Estimated by a model fitted to DFT

* diamond cubic Si (Fd-3m), Ag on Si's site next to interstitial Co: ML-HSE06 binding energy of the +1 complex 0.7 eV
* monoclinic HfO2 (P21/c), Sn_Hf substitutional defect directly beside one N atom in an interstitial position: estimated HSE06 neutral complex dissociation energy 0.17 eV
* crystalline InGaZnO4, with Ga and Zn ordered in rows, As on O's site next to interstitial H: estimated HSE06 neutral-state association energy 1.69 eV
* diamond-cubic Ge, single N interstitial and the B_Ge substitutional defect on neighbouring sites: surrogate HSE06 pair binding energy (B_Ge(-1) + N_i(0) → B_Ge–N_i(-1)) 0.65 eV
* 4H-SiC, F occupying one C site directly beside the C_i defect: estimated HSE06 binding energy (Fermi level at the valence band's top) -0.33 eV
* α-quartz SiO2 (P3221), Y on Si's site next to Zr on Si's site: ML-estimated HSE06 binding energy with pair and constituents neutral 0.42 eV
* alpha-aluminum(III) oxide, defect pair of nitrogen substituting for oxygen and the vanadium interstitial: surrogate HSE06 binding energy of the complex (isolated defects minus complex) for neutral defects 4.52 eV
* wurtzite GaN (P63mc), substitutional Si on the N site adjacent to Mg on the Ga sublattice: estimated HSE06 binding energy when E_F lies at the valence band's top 3.87 eV